Rough figures, taken from calculations and perturbed at random.

For a system consisting of the Sc–vacancy pair moving on the Hf sublattice in polar orthorhombic hafnium oxide (Pca2₁, #29, net charge -5) (remark: The guest and the vacancy have formal charges of one sign, so they may repel, and be kept together only by the definition; The r2SCAN search in 96 sites also met a path whose top is at only about 2.2 eV), the approximate HSE06 energy of the highest-lying transition state in which the impurity atom moves is 1.22 eV.
The entry for PtS2 on WS2 (remark: this method failed a lab check: barrier for holes) records the approximate r²SCAN+rVV10 with HSE06 band edges valence band offset E_v(WS₂) − E_v(PtS₂) as 1.15 eV.
As for Sn in place of Ge or Si at the interface of Si0.5Ge0.5 on Si(111) (1.95×10¹⁴ per cm²) (remark: the alloy is an ordered stand-in), the ΔE_seg (bulk Si → interface) with approximate r²SCAN comes out at about 0.0 eV.
The approximate r²SCAN number for the migration barrier in all three dimensions of the O–vacancy pair moving on the C sublattice in rocksalt tantalum carbide (Fm3̄m, #225) is about 3.31 eV.
The approximate r²SCAN result for the substitutional impurity energy in the second atomic plane of germanium, referenced to the principal interface site of B_Ge or B_Si at the Si₀.₅Ge₀.₅/Ge(001) heterointerface (1.55×10¹⁴ per cm²) (remark: the alloy is an ordered stand-in) is about 0.00 eV.
Approximate r²SCAN (VASP, relaxed) predicts the ΔΦ_Bn for sample 1 of the contact of amorphous Ni₀.₅₀Ge₀.₅₀ on germanium with Ge replaced by C at plane 3, site 1 (4 Ge neighbours) to be -0.04 eV.
Within the approximate HSE06 approximation, the metastable charge-state transition level (2+/+) under the CBM for the (O_P + Si_Ga) complex in zincblende gallium phosphide takes the value 1.6 eV.
Within the approximate r²SCAN+rVV10 with HSE06 band edges approximation, the conduction band offset E_c(CdPSe₃) − E_c(WS₂) for 1L-CdPSe₃/1L-WS₂ takes the value -0.40 eV.
